orthorhombic Y6OF11 in Amm2 was studied in ML-r2SCAN+U shifted to the HSE06 gap, where its Abbe number equals 8. Within ML-r2SCAN shifted to the HSE06 gap, Mn2(SO3)(SO4) in P-1 is found to have an Abbe number of 53. triclinic C15H13BrCl2Sr2O3 in P-1 was studied in ML-r2SCAN+rVV10 shifted to the HSE06 gap, where its Abbe number equals 26. Rb2BaH4 in Pnma was studied in ML-r2SCAN shifted to the HSE06 gap, where its Abbe number equals 19. orthorhombic MnSeO2 in Pbcn was studied in ML-r2SCAN+U shifted to the HSE06 gap, where its Abbe number equals 18. C9H12N2O2S in P21 was studied in ML-r2SCAN+rVV10 shifted to the HSE06 gap, where its Abbe number equals 29. Within ML-r2SCAN shifted to the HSE06 gap, orthorhombic BaSm2Ti3O10 in Cmcm is found to have an Abbe number of 27. Within ML-r2SCAN+rVV10 shifted to the HSE06 gap, orthorhombic Cs2ZnSnS4 in Fddd is found to have an Abbe number of 18. cubic Sr2CeHfO6 in Fm-3m was studied in ML-r2SCAN shifted to the HSE06 gap, where its Abbe number equals 33. Within ML-r2SCAN shifted to the HSE06 gap, Bi3O4At in P4/mmm is found to have an Abbe number of 10. monoclinic Li4GaCr3O8 in P2/m was studied in ML-r2SCAN+U shifted to the HSE06 gap, where its Abbe number equals 40. Within ML-r2SCAN+rVV10 shifted to the HSE06 gap, monoclinic C10H12ClN5O3 in P21 is found to have an Abbe number of 22. tetragonal RbAsC2 in P42/mmc was studied in ML-r2SCAN shifted to the HSE06 gap, where its Abbe number equals 8. MgTi3VO8 in P21/m was studied in ML-r2SCAN+U shifted to the HSE06 gap, where its Abbe number equals 9. trigonal Ba3TiSn2O9 in P-3m1 was studied in ML-r2SCAN shifted to the HSE06 gap, where its Abbe number equals 31. Within ML-r2SCAN shifted to the HSE06 gap, Cs2Zn3F8 in Cmmm is found to have an Abbe number of 86. tetragonal MgPO3F in P41212 was studied in ML-r2SCAN+rVV10 shifted to the HSE06 gap, where its Abbe number equals 95. hexagonal BaCrRhO4 in P63/m was studied in ML-r2SCAN+U shifted to the HSE06 gap, where its Abbe number equals 14. Rb2GeCl5F in I4mm was studied in ML-r2SCAN+rVV10 shifted to the HSE06 gap, where its Abbe number equals 38. Within ML-r2SCAN+U shifted to the HSE06 gap, monoclinic KFeB4Te4S2F3 in P21/c is found to have an Abbe number of 11. Within ML-r2SCAN+rVV10 shifted to the HSE06 gap, trigonal Pu(HPS3)2 in P-3m1 is found to have an Abbe number of 9. Within ML-r2SCAN+rVV10 shifted to the HSE06 gap, CsP2Cl7 in P-1 is found to have an Abbe number of 29. orthorhombic K2C2 in Immm was studied in ML-r2SCAN shifted to the HSE06 gap, where its Abbe number equals 32. Within ML-r2SCAN shifted to the HSE06 gap, monoclinic Rb3GdF6 in C2/m is found to have an Abbe number of 98. CsRb3Al4H16 in P41212 was studied in ML-r2SCAN shifted to the HSE06 gap, where its Abbe number equals 31. Within ML-r2SCAN+U+rVV10 shifted to the HSE06 gap, In4Co4Cu6Ni6O25 in P21 is found to have an Abbe number of 7. triclinic Ba3Sm3TaNb2O15 in P-1 was studied in ML-r2SCAN shifted to the HSE06 gap, where its Abbe number equals 32. Within ML-r2SCAN+rVV10 shifted to the HSE06 gap, tetragonal Cs2PaI5Cl in I4mm is found to have an Abbe number of 31. monoclinic CsTlSiSeS2 in C2/m was studied in ML-r2SCAN+rVV10 shifted to the HSE06 gap, where its Abbe number equals 13. rhombohedral Na4Lu3BiO8 in R-3m was studied in ML-r2SCAN+rVV10 shifted to the HSE06 gap, where its Abbe number equals 26. Within ML-r2SCAN shifted to the HSE06 gap, monoclinic CaSc2Ge2S8 in Cc is found to have an Abbe number of 12. AgAuO3 in C2 was studied in ML-r2SCAN+rVV10 shifted to the HSE06 gap, where its Abbe number equals 5.9.